We used a machine-learned model to estimate what the named method would give for every value below; these are not calculations or measurements. Some random noise has been added.

Result for an interstitial Nb atom held at a cluster of one C substituted next to a vacancy in diamond-cubic Ge, surrogate HSE06 hybrid DFT level, incremental binding energy (separate cluster and interstitial minus the combined complex, all neutral): about 4.52 eV.
This section concerns Zr in an interstitial position paired with a substitutional Ta impurity at the Si site in zinc-blende Si₀.₅Ge₀.₅ (ordered alloy), whose binding energy (positive if they attract) (between neutral defects) in surrogate HSE06 hybrid DFT is 1.5 eV.
The surrogate HSE06 hybrid DFT functional places the interstitial trapping energy for the dopant-decorated vacancy AsV in diamond-cubic Ge after capturing an extra Zn atom between lattice sites (remark: all defects neutral) at 4.7 eV.
For Ir(111) on K2NiF4-structured Sr₂TiO₄(001) with 0.54 ML of F between them (remark: this method failed a lab check: a work of adhesion's change between two substrates), the surrogate r2SCAN+rVV10 relaxed adhesion energy (work per area to split the interface, minimized over which surface keeps the impurity) is 1.69 J m-2.
Within the surrogate r2SCAN meta-GGA approximation, the interfacial dopant segregation energy for one Li atom in an interstitial position at the Ni₃Ge (Cu3Au type)/Si(110) interface (remark: an idealized interface) takes the value about -0.8 eV.
This section concerns the Te3V cluster in diamond cubic Si (Fd3̄m) after capturing the F interstitial, whose interstitial detachment energy (cost of moving the added interstitial far from the cluster, all species neutral) in surrogate HSE06 hybrid DFT is 2.71 eV.
The surrogate r2SCAN meta-GGA prediction for the segregation energy (energy change on moving the dopant from inside the semiconductor to its most stable interface site) of a single Ag interstitial at the interface between W and Ge(111) (remark: an idealized interface) is -1.6 eV.
The association energy for neutral pair from neutral constituents (energy released on pairing) that surrogate HSE06 hybrid DFT assigns to a Ti–Zn defect pair (Ti(i)–Zn(i)) in diamond-cubic Ge (Fd-3m, cubic) is about 1.4 eV.
What does surrogate HSE06 hybrid DFT give for the E_b (positive = bound) for neutral defects of a bismuth atom occupying an arsenic lattice site next to the vanadium interstitial in cubic BAs (F-43m)? 0.4 eV.
Property: binding energy (positive if they attract) (between neutral defects); system: Sb on Ge's site next to W on Ge's site in diamond-cubic Ge (Fd-3m); surrogate HSE06 hybrid DFT value: about 1.2 eV.
The E<sub>bind</sub> (positive means attraction) for neutral pair from neutral constituents that surrogate HSE06 hybrid DFT assigns to a defect pair of a Hf-for-Ti substitution and the vanadium interstitial in antiferrodistortive strontium titanate is 1.0 eV.
Evaluating the E_b (> 0 is attractive) for neutral defects for a Si–F defect pair (Si_{O}–F_{i}) in bixbyite indium oxide with surrogate HSE06 hybrid DFT gives 2.8 eV.
